Machine-learning estimates for real and hypothetical materials

ML-r²SCAN and r²SCAN+rVV10 run on CuHo3Ca3Ge4S13 (Pmc21) finished: ion-clamped dielectric constant = 7.6
ML-r2SCAN run on BiHgLiSe3 (Cm) finished: electronic dielectric permittivity εel (r2SCAN meta-GGA) = 9
ML-HSE06 run on SrFeF5 (C2/c) finished: ion-clamped dielectric constant = 2.1
ML-HSE06 run on bismuth sulphide (P-3c1) finished: ion-clamped dielectric constant = 11